- triclinic potassium copper chromium oxide K$_2$CuCr$_2$O$_8$ [P-1, triclinic]: ML-r2SCAN+U+rVV10 bulk modulus 34.0 GPa